potassium aluminate in Pbca, No. 61; ML-r2SCAN+U; estimated band gap 4.75 eV
I4/mmm Pt2Si(112) on Cmcm CaAg(001); ML-r2SCAN+rVV10 (remark: this method failed a lab check); ideal work of separation 2.61 J/m^2
Hg₄RhGaO₇ in P6₃/mmc, No. 194, Hg vacancy migration, ion charge: 2, path: the easiest; ML-r2SCAN on a learned potential's paths; activation barrier for hopping 0.80 eV
V₂Mo₂C₃(311̄) surface in C2/m, No. 12; ML-RPBE; RPBE adsorption energy of N -0.78 eV